Estimates, from a fitted model

Columns: ML-estimated lattice constant a [Å]; ML-estimated thermal conductivity [W m⁻¹ K⁻¹]; ML-estimated bulk modulus [GPa]; ML-estimated Debye temperature [kelvin]
Cs2 La2 O10 Ti3 [#139] is 3.85, 1.4, 89, 390
La2Ca2S7Ge [P-421m] is 9.6, 1.1, 56, 300
Ag2 Lu1 [#227] is 4.34, 71, 88, 230
LaSn2.5Pb0.5 [#221] is 4.72, 20, 51, 190
Ge1 N1 O2 Sm1 [#193] is 7.0, 4.6, 124, 440
Au3 Y1 [#194] is 5.49, 36, 112, 180
Mg0.93Pb0.07 [#194] is 8.3, 39, 35.9, 320
Ti0.7Bi0.3O1.915 [#225] is 4.80, 2.1, 148, 470
Cu0.02Rh0.98 [#194] is 3.50, 140, 265, 490
Li4Co3SnO8 [R-3m] is 3.88, 3.5, 134, 530
Co0.8Fe0.2Rh2O4 [#227] is 8.6, 6.9, 199, 400
Co3 Te1 [#194] is 4.49, 7.7, 99, 270
C1 Cl1 Tb2 [#166] is 3.61, 14, 85, 310
Au2 Co3 Ni10 Y3 [#191] is 4.72, 28, 145, 340
Er2 Ga12 Ni1 [#125] is 6.6, 25, 81, 300
C3 Ti2 Zr1 [#164] is 3.61, 33, 230, 820
Ba1 O2 Si2 [#139] is 5.99, 3.2, 64, 360
P1 Si3 Ti5 [#193] is 7.5, 14, 151, 590
GaNb0.19Ni2Zr0.81 [#225] is 7.1, 7.3, 154, 320
C1 La3 S1 [#221] is 4.88, 10, 72, 250
C48 Ga1 Pd40 Sb1 [#82] is 7.4, 14, 130, 300
K2Ba3C3O9F2 [P63/mmc] is 6.16, 1.2, 49.1, 310
NaCa3RuO6 [R-3c] is 9.0, 2.9, 113, 480
CaSb0.8Bi0.2Au [P63/mmc] is 4.69, 1.4, 56, 190